Machine-learning estimates, not calculations

crystal & functional & remark & ideal work of separation [J m⁻²] \\
\hline
Cu(100)/BeSe(100) & estimated r2SCAN+rVV10 & this method failed a lab check: work of separation & 1.55 \\
Pm-3n Mo3Si(110) on P21/m PbTi3O7(100) & estimated r2SCAN+rVV10 & this method failed a lab check: work of separation & 1.88 \\